SrLa$_{4}$Ti$_{4}$O$_{15}$ (10$\bar{1}$1) surface (P$\bar{3}$c1), from the bulk band edges | ML-HSE | ionisation energy 6.65 eV
GdK2O8RbTa2 (P-3m1) | ML-r²SCAN | electron effective mass m* 0.65 mₑ
K2PdBr4 (P4/mmm), (111) surface, from the bulk band edges | ML-r2SCAN+rVV10 | ionisation energy 6.24 eV
1L ZrS$_{2}$ on a WSi$_{2}$(110) electrode | ML-r2SCAN+rVV10 | work of separation without relaxation 1.03 J m⁻²
ZrTiW8 (P4/m) | ML-r²SCAN (remark: without LO-TO splitting) | highest optical phonon frequency at Γ 273 cm-1
Sn4Ge10Se3S12 (R-3) | ML-r²SCAN | low-frequency dielectric constant 25.1
SiBAsO$_{6}$ (P2$_{1}$) | ML-r²SCAN | m$_{h}$ 9.9 mₑ
BaZnBiTe$_{4}$ (F222) | ML-r²SCAN | predicted bandgap energy 0.00 eV
FrK$_{3}$Na$_{2}$In$_{2}$H$_{12}$ (P$\bar{1}$) | ML-r²SCAN | m$_{h}$ 2.16 mₑ
Ba$_{3}$PdPt (C2/m) | ML-r²SCAN | Drude plasma energy ħΩ_p 2.03 eV
amorphous Si82Ca18 oxynitride with 39% N | ML-r²SCAN (remark: a learned potential made the glass) | ε$_{s}$ 7.6
Zr2Al4C5 (R-3m), (01-12) surface | ML-r²SCAN | DFT-r2SCAN adsorption energy of atomic oxygen -0.62 eV
Sr$_{2}$BN$_{2}$Cl (R$\bar{3}$m), at 300 K | ML-r²SCAN | isotopically pure lattice thermal conductivity 5.0 W/mK
C13H11AgN3O2Se (P-1) | ML-r2SCAN+rVV10 | predicted bandgap energy 2.11 eV
amorphous SiO2/HfO2 with an oxide layer of 50% Lu and 50% Yb | ML-r²SCAN (remark: a learned potential made the glass; this method failed a lab check; the HfO2 is largely crystalline) | ΔV$_{th}$ -0.262 V
Re(0001) on a TaSi$_{2}$(0001) substrate | ML-r2SCAN+rVV10 (remark: this method failed a lab check) | work of interfacial separation per unit area 5.30 J m⁻²
Ge$_{2}$As$_{2}$O$_{6}$ (Pc) | ML-HSE | electronic dielectric constant 3.46
RbNaMoO$_{4}$ (11$\bar{2}$0) surface (P3m1) | ML-r²SCAN | ionisation energy 6.78 eV
Si0.21875Ge0.78125/Si0.28125Ge0.65625Sn0.0625 on GaAs(110) | ML-HSE06 + spin-orbit coupling (remark: this method failed a lab check) | ΔE$_{c}$ (second layer relative to the first layer) -0.01 eV
MnPt$_{3}$Te$_{8}$ (R$\bar{3}$m) | ML-r2SCAN+rVV10 | E$_{form}$ -0.37 eV per atom
K$_{2}$Sn$_{2}$PdAs$_{2}$S$_{2}$ (Cmcm), neutral vacant S site (Vac$_{\mathrm{S}}$), S-rich | ML-r²SCAN | energy of formation 2.41 eV
AgMg(110) on AlN(11−20) (wurtzite structure) | ML-r2SCAN+rVV10 with HSE06 band edges | E$_{c}$ − E$_{F}$ at the interface 2.80 eV
a-Mg$_{0.9}$Lu$_{0.1}$O$_{1.05}$/Si$_{3}$Ge | ML-r2SCAN with hybrid band edges (remark: a learned potential made the glass; this method failed a lab check) | conduction band discontinuity (insulator relative to the semiconductor) 1.69 eV
Ba$_{2}$GeO$_{3}$ (R$\bar{3}$m) | ML-HSE | electronic dielectric constant 3.96
HfZnSnF$_{10}$ (C2/c) | ML-HSEsol | predicted bandgap energy 7.18 eV
C$_{14}$H$_{18}$Au$_{4}$ (P2$_{1}$) | ML-r2SCAN+rVV10 | electron effective mass m* 1.19 mₑ
Li$_{2}$Pd$_{5}$Si (Cmcm) | ML-r²SCAN | E$_{form}$ -0.52 eV per atom
gallium(III) arsenide (F$\bar{4}$3m), Cr on the Ga site (Cr$_{\mathrm{Ga}}$) | ML-HSE (remark: further charges may be stable) | E(0/+) - E$_{VBM}$ 0.07 eV
Na$_{5}$Y$_{4}$Si$_{4}$O$_{17}$ (I$\bar{4}$) | ML-HSE | predicted bandgap energy 0.65 eV
calciotantite (CaTa$_{4}$O$_{11}$), (10$\bar{1}$1) facet | ML-r2SCAN+rVV10 | E$_{surf}$ 1.47 J m⁻²
NiAlF$_{6}$ (Fm$\bar{3}$m) | ML-r²SCAN | predicted bandgap energy 0.42 eV
TmMoO$_{4}$Br (P$\bar{1}$) | ML-HSE (remark: 4f levels left out) | predicted bandgap energy 2.89 eV